Learned estimates of DFT results for possibly hypothetical materials.

When Ra2MgO3 in C2/c, No. 15 is calculated with ML-r²SCAN, the vib. free energy (1000 K) is -347 meV/atom. When La6MoO12 in R-3 is calculated with ML-r²SCAN, the vib. free energy (1000 K) is -278 meV/atom. When Ti5Nb2Zn2O14 in Cmmm, No. 65 is calculated with ML-r2SCAN+U, the vib. free energy (1000 K) is -207 meV/atom. We ran ML-r²SCAN on Al2RhSe5 in C2/m, No. 12 and found that its vib. free energy (1000 K) is -381 meV/atom.